Every entry in this file is a machine-learned estimate of what the listed functional would return, not a calculated or measured result. Some random noise has been added.

As for the ytterbium/silicon(111) interface with substitutional B (remark: an idealized interface), the interfacial segregation energy with ML-estimated r2SCAN meta-GGA comes out at -0.43 eV.
With exchange and correlation described by ML-estimated r2SCAN+rVV10, the work of adhesion (energy per area to part the interface into relaxed surfaces, leaving the impurity where the energy is lower) for tungsten(110) in contact with divanadium carbide (111) (ζ-Fe2N type) across an interface containing 9.0 atoms of B per square nanometre (remark: this method has passed no lab check, and failed one on pairs that react) is 5.6 J/m².
The ML-estimated HSE06 hybrid DFT data give the sequential binding energy (energy with which the preformed neutral cluster holds one further neutral interstitial) for the defect in diamond cubic Si made by adding the N_i defect to the Se2V complex as 3.01 eV.
According to ML-estimated HSE06 hybrid DFT, the total cluster binding energy for a vacancy whose nearest neighbours include two Al and two In in diamond cubic Si (Fd-3m, no. 227) (remark: all defects neutral) equals 5.53 eV.
For a system consisting of a vacancy decorated with one Bi and one Si on adjacent substitutional sites in diamond-cubic germanium (Fd-3m), the ML-estimated HSE06 hybrid DFT vacancy-dopant cluster binding energy (amount by which the neutral cluster lies below all its isolated neutral parts) is 1.8 eV.
Next is the cobalt(0001)/N-terminated molybdenum mononitride (11-20) (δ-MoN type) interface after the addition of Cl at 8.1 atoms per nm² (remark: not checked against measurements), where ML-estimated r2SCAN meta-GGA puts the relaxed separation work (lower of the values for leaving the impurity on the film or on the substrate) at 0.2 J/m².
The ML-estimated r2SCAN meta-GGA prediction for the relaxed work of separation (impurity left on the energetically preferred surface) of molybdenum(110) bonded to calcium oxide (110) (rock salt type) with an amount of Cl equivalent to 1/4 ML in between (remark: not checked against measurements) is 0.4 J/m².
Result for an interface holding 11.2 atoms of Cl per square nanometre between ruthenium(0001) and calcium fluoride (111) (fluorite type) (remark: this method failed a lab check: a work of adhesion's change between two substrates), ML-estimated r2SCAN+rVV10 level, interfacial work of separation: about 0.7 J/m².
When titanium monosilicide on SiGe(110) with Sn at a site normally held by Si at the interface (remark: an idealized interface) is treated with ML-estimated r2SCAN meta-GGA, the interface segregation energy is -0.1 eV.
The ML-estimated r2SCAN meta-GGA result for the bulk-to-interface transfer energy (dopant energy at the best interface site minus that in the semiconductor) of a single Cl interstitial in the interfacial region of palladium monogermanide/silicon(111) (remark: an idealized interface) is -2.66 eV.
For the binding energy of the complex for neutral defects (energy cost of separating the pair) of the Ru–Y complex (Ru_Ge–Y_Si) in zinc blende SiGe (ordered arrangement of the alloy atoms), ML-estimated HSE06 hybrid DFT yields 1.3 eV.
